compound & space group & system & theory & result \\
\hline
Er3Si5/AlAs (001) interface & - & - & ML-r2SCAN meta-GGA & interface energy 0.15 J/m² \\
tetragonal lanthanum nickel zinc carbide (La2NiZnC) & P4/mmm & (103) face & ML-r2SCAN meta-GGA & adsorption energy of COOH by r2SCAN -2.43 eV \\